Estimates, from a fitted model

For each compound: ML-estimated band gap E_g [electron-volts]; ML-estimated melting point [K]; ML-estimated volume per atom [Å³]; ML-estimated Debye temperature θ_D [K]
TbTlGeO₅ is 2.94, 1575, 13.48, 334
Zr₀.₉₅Hf₀.₀₅O₂ is 5.29, 2731, 11.44, 572
AlEr₂Se₄Br is 2.21, 1463, 26.2, 203
La3ScSe6 is 1.14, 1811, 26.2, 242
Hg₅GaIn₀.₉₈Tm₀.₀₂Te₈ (F4̄3m) is 0.59, 894, 32.6, 139
Ga13Tl3S21 is 3.05, 1196, 22.9, 258
Al1.8Fe0.2SiO5 is 4.57, 1827, 10.12, 808
Li₀.₂₇Ag₀.₇₃InSe₂ is 1.45, 1093, 26.4, 181
Li₂TiSeO₆ is 3.62, 1149, 10.41, 571
Ce₃PBr₂O₅ is 2.95, 1700, 18.30, 297
LiBS₂ is 4.09, 1153, 15.86, 426
SrCa2O6 is 4.57, 1503, 13.22, 450
HoTaN₂O is 2.02, 2326, 12.13, 430
Ga₂K₂Bi₂S₃Br₈ is 2.37, 728, 30.7, 152
Zr0.05Ti0.95S3 is 1.05, 1299, 18.40, 333
Rb₂NaLuCl₆ is 7.14, 1065, 29.1, 197